SrB₂H₈ in Pmna by ML-DFT-r2SCAN → formation energy -0.40 eV/atom
hexagonal CsMgPO₄·6H₂O (112̄2) surface, from the bulk band edges by ML-DFT-r2SCAN → ionization potential 6.48 eV
Li2AgTlCl6 in P21/c by ML-DFT-r2SCAN → conduction-band effective mass 0.70 m0
MgZnSe₂ in P4̄m2, Sc substituting for Mg by ML-DFT-HSE06 (remark: further charges may be stable) → (+1/0) donor level above the valence band 2.69 eV
amorphous SiO₂/HfO₂ with a mixed-oxide dipole layer (75% Nb, 25% Gd) by ML-DFT-r2SCAN (remark: a learned potential made the glass; this method failed a lab check; the HfO2 is largely crystalline) → ΔVt -0.186 V
P-43m Cu3VSe4(110) on P-3m1 La2O3(01-11) by ML-r²SCAN+rVV10 with HSE06 band edges → valence-band offset (Cu₃VSe₄ minus La₂O₃) 1.77 eV
Sr₂PN₃ in Cmce by ML-DFT-r2SCAN → ε(0) 14.8
Hf3N2 in R-3m, (0001) surface by ML-r²SCAN+D4 → workfunction 4.73 eV